Formula	Functional	Remark	VBO (first layer − the second layer) [eV]
β-(Al0.75Ga0.25)2O3/β-(Al0.625Ga0.375)2O3 heterojunction on a (010) β-Al0.75In0.5Ga0.75O3 substrate	an ML model of a dielectric-dependent hybrid + spin-orbit coupling	this method failed a lab check	-0.07
β-Al0.5In0.5GaO3/β-Al0.25In0.25Ga1.5O3 heterojunction on a (001) β-Ga2O3 substrate	an ML model of a dielectric-dependent hybrid + spin-orbit coupling	this method failed a lab check	0.20
SrHf0.75Ti0.25O3/LaAl0.5In0.5O3 on KNbO3(001)	an ML model of a dielectric-dependent hybrid + spin-orbit coupling	this method failed a lab check	-0.15
β-(Al0.75In0.25)2O3/β-(Al0.25Ga0.75)2O3 heterojunction on a (−201) β-Al0.5In0.25Ga1.25O3 substrate	an ML model of a dielectric-dependent hybrid + spin-orbit coupling	this method failed a lab check	-0.08
BaHf0.5Sn0.5O3/Ca0.5Pb0.5HfO3 on LaInO3(001)	an ML model of a dielectric-dependent hybrid + spin-orbit coupling	this method failed a lab check	-1.41
K0.5Na0.5Ta0.25Nb0.75O3/K0.5Ag0.5TaO3 on SrSnO3(001)	an ML model of a dielectric-dependent hybrid + spin-orbit coupling	this method failed a lab check	-0.01
PbHf0.25Ti0.75O3/K0.5Ag0.5TaO3 on Ba0.5Pb0.5Ti0.25Ge0.75O3(001)	an ML model of a dielectric-dependent hybrid + spin-orbit coupling	this method failed a lab check	0.83
BaSnO3/AgSbO3 heterojunction on a (001) CaTiO3 substrate	an ML model of a dielectric-dependent hybrid + spin-orbit coupling	this method failed a lab check	-1.20
β-Al1.5Ga0.5O3/β-Al1.25In0.25Ga0.5O3 on β-Ga2O3(−201)	an ML model of a dielectric-dependent hybrid + spin-orbit coupling	this method failed a lab check	-0.25
Ba0.5Ca0.5Zr0.75Ge0.25O3/SrSn0.5Ti0.5O3 heterojunction on a (001) La0.5Y0.5Al0.25Sc0.75O3 substrate	an ML model of a dielectric-dependent hybrid + spin-orbit coupling	this method failed a lab check	-0.06
LaGa0.25Sc0.75O3/NaSbO3 on BiAl0.5Lu0.5O3(001)	an ML model of a dielectric-dependent hybrid + spin-orbit coupling	this method failed a lab check	0.82
LaAl0.5Ga0.5O3/NaSbO3 heterojunction on a (001) LaGaO3 substrate	an ML model of a dielectric-dependent hybrid + spin-orbit coupling	this method failed a lab check	0.75